Surrogate-model predictions

We ran estimated r²SCAN+rVV10 on tetragonal Ni3P(110)/trigonal CaCd2P2(0001) (remark: this method failed a lab check: work of separation) and found that its interfacial work of separation is 1.4 J/m².
We ran estimated r²SCAN+rVV10 on a film of CuAu(101) on Ga-terminated Ti2GaC(0001) (211 MAX structure) (remark: this method has passed no lab check, and failed one on pairs that react) and found that its interfacial work of separation is 2.6 J/m².